The following values are all machine-learning estimates of the named functional's results, rather than calculations or measurements. Some random noise has been added.

Result for the In(101)-on-wurtzite-type ZnO(10-10) interface carrying O at an areal density of 11.1 nm^-2 (remark: this method failed a lab check: a work of adhesion's change between two substrates), ML-r2SCAN+rVV10 level, relaxed interfacial work of separation: about 1.43 J/m².
Evaluating the relaxed work of separation for TiN(001) on N-ended tungsten carbide-type TaN(10-12) with 2.3e14 Mn atoms per square centimetre where the two meet (remark: not checked against measurements) with ML-r2SCAN gives about 0.5 J/m2.
Going by ML-r2SCAN, the relaxed separation work for Pb(111) bonded to B-ended aluminium diboride-type VB2(0001) with O at a coverage of 0.57 ML in between (remark: not checked against measurements) should be 0.9 J/m².
The ML-r2SCAN work of separation (relaxed, with the impurity staying on whichever surface gives the lower energy) for an interface holding 6.4e14 atoms/cm² of C between TiN(001) and ε-TaN-type TaN(11-20) (remark: not checked against measurements) is 1.1 J/m².
Within the ML-r2SCAN+rVV10 approximation, the work of separation (relaxed separated slabs minus the joined interface, per unit area, with the impurity on its preferred side) for lithium niobate-type LiNbO3(11-20) covered first with 7.9 P atoms per square nanometre and then with In(101) (remark: this method failed a lab check: a work of adhesion's change between two substrates) takes the value 0.6 J/m².
If ML-r2SCAN is used for rock salt-type NbC(001) coated with Mo(110), with B impurities at 6.0e14 cm⁻² at the boundary (remark: not checked against measurements), the resulting relaxed work of adhesion is about 2.86 J/m2.
In the case of Sn(100) deposited over S at an areal density of 13.5 nm^-2 on ZrN(110) (rock salt structure) (remark: this method has passed no lab check, and failed one on pairs that react), the relaxed separation energy per unit area from ML-r2SCAN+rVV10 is 0.7 J/m2.
ML-r2SCAN+rVV10 predicts the impurity-modified work of separation for the Pb(111)/rock salt-type NaCl(001) interface after the addition of 6.5e14 atoms/cm² of Mg (remark: this method failed a lab check: a work of adhesion's change between two substrates) to be about 0.17 J/m2.
Here the relaxed adhesion energy (work per area to split the interface, minimized over which surface keeps the impurity) for the interface between Sn(100) and rock salt-type SrO(110) containing a sheet density of 9.8e14 P atoms per cm² (remark: not checked against measurements) is given by ML-r2SCAN as about 0.40 J/m².
We report the ML-r2SCAN relaxed work of adhesion for a film of Ni(111) on SrMoO4(001) (scheelite structure) with 8.6e14 B atoms per square centimetre at the interface (remark: not checked against measurements) as 0.87 J/m2.
According to ML-r2SCAN, the interfacial work of separation for the Ta(110)/BaO-ended cubic perovskite-type BaTiO3(001) interface after the addition of Mg at a coverage of 1.08 ML (remark: not checked against measurements) equals 0.5 J/m2.
For the Au(111)-on-NbSi2(11-21) (C40 structure) interface carrying 7.8e14 atoms/cm² of B (remark: this method has passed no lab check, and failed one on pairs that react), we find the ML-r2SCAN+rVV10 relaxed separation work (lower of the values for leaving the impurity on the film or on the substrate) to be 2.3 J/m².
ML-r2SCAN+rVV10 | a layer of Ru(0001) on a substrate of rock salt-type MgO(110) with B at a coverage of 2/3 ML sandwiched between them (remark: this method failed a lab check: a work of adhesion's change between two substrates) | separation energy per unit area (after relaxation, impurity kept on the side that minimizes the energy) | 3.5 J/m²
The entry for Ir(001) on rutile-type TiO2(100) with N at a dose of 2.5e14 cm^-2 between them (remark: this method failed a lab check: a work of adhesion's change between two substrates) records the ML-r2SCAN+rVV10 relaxed film-substrate work of separation as 1.4 J/m².
For Cu(111) on lithium niobate-type LiTaO3(10-10) with 2.1 atoms of F per square nanometre where the two meet (remark: this method failed a lab check: a work of adhesion's change between two substrates), we find the ML-r2SCAN+rVV10 work of separation after relaxation to be 0.9 J/m2.
For the relaxed separation energy per unit area for the Pt(001)-on-TiSi2(001) (C54 structure) interface carrying N impurities at 1.0e15 cm⁻² (remark: this method has passed no lab check, and failed one on pairs that react), the ML-r2SCAN+rVV10 value is about 2.6 J/m2.
